Estimates for ideal, clean interfaces

When Nb2GaC(0001)/ZrB2(10-11) is calculated with ML-estimated r2SCAN+rVV10, the ideal work of separation is 4.4 J/m^2.
When BeS(110)/KH(110) is calculated with ML-estimated r2SCAN+rVV10, the ideal work of separation is 0.36 J/m^2.
When P213 CoSi(100) on Fm-3m ScSe(100) is calculated with ML-estimated r2SCAN+rVV10, the ideal work of separation is 1.93 J/m^2.
We ran ML-estimated r2SCAN+rVV10 on Pm-3m MgAu(110) on Pnma PdGe(101) and found that its ideal work of separation is 2.05 J/m^2.
We ran ML-estimated r2SCAN+rVV10 on YGe(010)/AgAlTe2(110) (remark: this method failed a lab check: work of separation) and found that its ideal work of separation is 1.2 J/m^2.
We ran ML-estimated r2SCAN+rVV10 on TbHg(111)/Ta2AlC(0001) and found that its ideal work of separation is 3.27 J/m^2.
When Fm-3m HfN(100) on P213 RuSi(110) is calculated with ML-estimated r2SCAN+rVV10 (remark: this method failed a lab check: work of separation), the ideal work of separation is 2.81 J/m^2.
We ran ML-estimated r2SCAN+rVV10 on Fm-3m NbN(100) on R-3m KTbS2(10-11) (remark: this method failed a lab check: work of separation) and found that its ideal work of separation is 0.74 J/m^2.
We ran ML-estimated r2SCAN+rVV10 on P21/c MoO2(010) on P-3m1 Sc2C(10-10) and found that its ideal work of separation is 2.64 J/m^2.
When Hf(10-10)/Xe(100) is calculated with ML-estimated r2SCAN+rVV10 (remark: this method failed a lab check: work of separation), the ideal work of separation is 0.24 J/m^2.
When ZrGe2(010)/BaCO3(001) is calculated with ML-estimated r2SCAN+rVV10 (remark: this method failed a lab check: work of separation), the ideal work of separation is 0.32 J/m^2.
When Fm-3m Ag(100) on P63/mmc CrSb(0001) is calculated with ML-estimated r2SCAN+rVV10, the ideal work of separation is 1.79 J/m^2.